ML-r2SCAN+U gives MnSc2TeO8 (Cmmm) (at 300 K) a polycrystalline lattice thermal conductivity (100 nm grain size) of 13.4 W m-1 K-1.
ML-r2SCAN+rVV10 with HSE06 band edges predicts that interstitial Sc in ScAsSe3S (P-1) (in the growth that favours it most) (remark: further charges may be stable) has a charge-state 0 formation energy (E_F at the VB maximum) of 3.28 eV.
ML-DFT (r2SCAN) gives monoclinic Sr2BiAmO6 (P21/c, no. 14) a valence-band separation E_v1 − E_v2 of 0.009 eV.
ML-DFT (r2SCAN) gives orthorhombic Ca3Y3Al12Ni14 (Immm, no. 71) a lowest plasmon energy of 14.8 eV.
ML-DFT (r2SCAN) predicts that orthorhombic VO(AsO4) (vanadyl arsenate) (Pnma, no. 62) has a maximum longitudinal phonon frequency at the Gamma point of 1083 1/cm.
ML-DFT (r2SCAN) predicts that tetragonal Zn4Si2Sn2SbP7 (I-4, no. 82) has a band strength A of the most intense IR absorption of 1181 km/mol.
ML-DFT (r2SCAN) predicts that Na2Y3ErSi2 (P-6) has a cohesive energy of 3.86 eV per atom.
ML-r2SCAN+rVV10 and r2SCAN gives orthorhombic BaTl2S2Se2 (Cccm, no. 66) a band strength A of the most intense IR absorption of 390 km/mol.
ML-DFT (r2SCAN) gives monoclinic Zr3Pt2Ga4 (C2/m, no. 12) a lowest plasma frequency ω_p of 2.31 eV.
ML-DFT (r2SCAN) predicts that tetragonal BaBi2F8 (I-4, no. 82) has a specific heat at constant volume at 298 K of 0.354 J/(g K).
ML-DFT (r2SCAN) predicts that Li3GaGeO5 (Pna21) has a hole effective mass along [001] of 6.3 m0.
ML-r2SCAN with HSE06 band edges gives interstitial niobium in monoclinic FeNbO4 (iron(III) niobate) (C2/m, no. 12) (growth conditions giving the lowest defect formation energy) (remark: further charges may be stable) a charge-state +2 formation energy (E_F at the VB maximum) of -2.50 eV.